orthorhombic CsCuAl2Se4 (space group Ima2), Ni_Cu by ML-r2SCAN+rVV10 with HSE06 band edges (remark: further charges may be stable) → transition level above valence band (0/-1) 2.45 eV
cubic ordered InAs0.875P0.125 (space group F-43m), Mg_In by ML-r2SCAN+rVV10 with HSE06 band edges (remark: further charges may be stable) → transition level above valence band (0/-1) 0.03 eV
GeOS (space group P43212), S vacancy by ML-r2SCAN+rVV10 with HSE06 band edges (remark: further charges may be stable) → transition level above valence band (0/-1) 3.18 eV
monoclinic K3BSb2 (space group C2/c), Sb_i by ML-hybrid DFT (HSE06) (remark: further charges may be stable) → transition level above valence band (0/-1) 0.92 eV
monoclinic Al2Si2O7 (space group C2/c), Al_Si by ML-r2SCAN with HSE06 band edges (remark: further charges may be stable) → transition level above valence band (0/-1) 1.80 eV
monoclinic Cu2MgSiTeS3 (space group Cm), V_S by ML-DD-RSH-CAM (remark: further charges may be stable) → transition level above valence band (0/-1) 2.04 eV
cubic SrTe (space group Fm-3m), Cd_Sr by ML-hybrid DFT (HSE06) (remark: further charges may be stable) → transition level above valence band (0/-1) 2.31 eV
tetragonal ordered Mg0.5Cd0.5SiP2 (space group I-4), Fe_Mg by ML-r2SCAN with HSE06 band edges (remark: further charges may be stable) → transition level above valence band (0/-1) 1.90 eV
Mn3Se2Te (space group Cc), Se vacancy by ML-DD-RSH-CAM (remark: further charges may be stable) → transition level above valence band (0/-1) 2.52 eV
SrGa2Ge2O8 (space group P21/c), Mg on Ga's site by ML-hybrid DFT (HSE06) (remark: further charges may be stable) → transition level above valence band (0/-1) 1.20 eV
tetragonal AgHg2AlSe4 (space group I-42m), V_Ag by ML-hybrid DFT (HSE06) (remark: further charges may be stable) → transition level above valence band (0/-1) 0.04 eV
orthorhombic CaZnS2 (space group Pmc2_1), Li_Ca by ML-hybrid DFT (HSE06) (remark: further charges may be stable) → transition level above valence band (0/-1) 0.58 eV
cubic KMgF3 (space group Pm-3m), O_F by ML-r2SCAN with HSE06 band edges (remark: further charges may be stable) → transition level above valence band (0/-1) 4.99 eV
rhombohedral Al2O3 (space group R-3c), Be_Al by ML-hybrid DFT (HSE06) (remark: further charges may be stable) → transition level above valence band (0/-1) 1.15 eV
In5P8S5 (space group C2), In on P's site by ML-hybrid DFT (HSE06) (remark: further charges may be stable) → transition level above valence band (0/-1) 0.94 eV
Y2O3 (space group Ia-3), Zr on Y's site by ML-DFT (r2SCAN) (remark: further charges may be stable) → transition level above valence band (0/-1) 5.19 eV
Cu2CdGeTe2Se2 (space group Fmm2), Au on Cd's site by ML-hybrid DFT (HSE06) (remark: further charges may be stable) → transition level above valence band (0/-1) 0.04 eV
Tl2HfSe3 (space group P21/m), Nb on Hf's site by ML-r2SCAN+rVV10 with HSE06 band edges (remark: further charges may be stable) → transition level above valence band (0/-1) 0.63 eV
monoclinic RhAs2 (space group P2_1/c), O_As by ML-hybrid DFT (HSE06) (remark: further charges may be stable) → transition level above valence band (0/-1) 0.36 eV
cubic ordered In0.875Al0.125P (space group F-43m), Si_In by ML-hybrid DFT (HSE06) (remark: further charges may be stable) → transition level above valence band (0/-1) 1.94 eV
WN2 (space group P63/mmc), C on N's site by ML-r2SCAN with HSE06 band edges (remark: further charges may be stable) → transition level above valence band (0/-1) 0.04 eV
monoclinic Sr9Cu2Mg4O14 (space group C2/m), V_O by ML-hybrid DFT (HSE06) (remark: further charges may be stable) → transition level above valence band (0/-1) 3.76 eV
orthorhombic ordered Sr0.5Ca1.5Ge (space group Pmc2_1), Yb_Sr by ML-DD-RSH-CAM (remark: further charges may be stable) → transition level above valence band (0/-1) 0.87 eV
cubic ordered Mg0.75Zn0.25S (space group P-43m), N_S by ML-hybrid DFT (HSE06) (remark: further charges may be stable) → transition level above valence band (0/-1) 1.13 eV
SrGe(BO3)2 (space group R-3), Sr vacancy by ML-hybrid DFT (HSE06) (remark: further charges may be stable) → transition level above valence band (0/-1) 1.16 eV
tetragonal Zn2SnSe4 (space group I-4), Al_Sn by ML-r2SCAN+rVV10 with HSE06 band edges (remark: further charges may be stable) → transition level above valence band (0/-1) 0.17 eV
rhombohedral InSbTeSe2 (space group R3m), V_Se by ML-r2SCAN+rVV10 with HSE06 band edges (remark: further charges may be stable) → transition level above valence band (0/-1) 0.54 eV
tetragonal BeCN2 (space group I-4m2), Al_Be by ML-hybrid DFT (HSE06) (remark: further charges may be stable) → transition level above valence band (0/-1) 3.52 eV
cubic ordered In0.25Al0.75As (space group P-43m), Mg_In by ML-r2SCAN with HSE06 band edges (remark: further charges may be stable) → transition level above valence band (0/-1) 0.08 eV
rhombohedral Al4C3 (space group R-3m), Mg_Al by ML-hybrid DFT (HSE06) (remark: further charges may be stable) → transition level above valence band (0/-1) 0.03 eV
orthorhombic InSbS3 (space group Pnma), S_In by ML-r2SCAN+rVV10 with HSE06 band edges (remark: further charges may be stable) → transition level above valence band (0/-1) 1.19 eV
orthorhombic AlSiP3 (space group Pnma), C_P by ML-r2SCAN with HSE06 band edges (remark: further charges may be stable) → transition level above valence band (0/-1) 0.02 eV